1. cubic SnZr3Sr8Ge4O24 in Pm-3m: ML-PBE0 electronic permittivity 3.84
2. hexagonal PtMgPr in P-62m: ML-PBEsol (remark: 4f levels left out) estimated band gap 0.00 eV
3. YNi2AlB in I41/a: ML-r2SCAN plasma frequency 3.87 eV
4. Pd (111)/layered boron nitride-type BN (0001): ML-r²SCAN+rVV10 (remark: this method failed a lab check) work of separation 0.62 J/m²